Estimates, from a fitted model

Columns: ML-estimated a-axis length [Å]; ML-estimated formation enthalpy [eV/atom]; ML-estimated highest phonon frequency [cm⁻¹]
S4Zr5 (I4/m, no. 87) | 9.35, -1.57, 330
Ti0.8Nb0.8Ce0.02Hf0.38AlC (P63/mmc, no. 194) | 3.209, -0.70, 640
Cl3Er3O6W (P63/m, no. 176) | 8.76, -3.09, 780
CdInSr (P63/mmc, no. 194) | 5.696, -0.42, 140
Ba0.7Cu0.3Mn3N0.93 (Pm-3m, no. 221) | 4.692, -0.39, 510
CoTa1.74Nb0.26O6 (P42/mnm, no. 136) | 4.716, -2.69, 900
Al9Cu3La (R32, no. 155) | 8.60, -0.30, 360
FeH6C5O4 (R-3, no. 148) | 10.61, -0.53, 3400
Rh3ScSi (Pm-3m, no. 221) | 4.583, -0.96, 380
Cl2O9Ta2Zn5 (P63/mmc, no. 194) | 5.599, -2.22, 860
HNdSe (P4/nmm, no. 129) | 4.090, -1.59, 760
Bi2BrSe4Y (P4/mmm, no. 123) | 4.172, -0.96, 190
Bi2CoPd4 (I4/mcm, no. 140) | 6.093, -0.22, 210
SrHf4(MnO4)3 (Im-3) | 6.56, -3.25, 770
ZnSi3H4BrO2 (P41212) | 8.82, -0.80, 2400
Al3LuO12Pr4 (R32, no. 155) | 6.82, -3.70, 760
CrNbO7Tm2 (Fd-3m, no. 227) | 7.87, -3.34, 820
F2GeHo2 (P-3m1, no. 164) | 4.052, -2.86, 340
C0.97Ge0.03O2 (Pa-3) | 6.93, -1.42, 2300
K4MgAs1.6P0.4 (R-3m) | 5.848, -0.58, 370
NaSr0.03Ca0.97Ni2F7 (Fd-3m) | 8.32, -2.91, 560
Ba0.5Sr0.5Zr0.63Ti0.37O3 (Pm-3m, no. 221) | 4.266, -3.56, 760
Ni3AsCl3 (Pm-3m) | 7.32, -0.67, 340
Ag0.87Sb0.13 (P63/mmc, no. 194) | 6.085, -0.02, 150
AgBa3In2 (Fd-3m, no. 227) | 10.12, -0.45, 130
AlSSm3 (Pm-3m, no. 221) | 5.040, -1.06, 300
ErMnOSb (P4/nmm, no. 129) | 4.059, -1.85, 410
Ca3EuH6Cl3O6 (P-3m1) | 6.022, -2.25, 2300
Gd4Ge2O7S3 (I41/amd, no. 141) | 9.84, -2.83, 700
Li2O3Os (R3c, no. 161) | 5.699, -1.69, 680
Ru6Si2Fe (P-62m) | 6.61, -0.28, 350
AgBr4In (P-42c, no. 112) | 6.205, -0.87, 230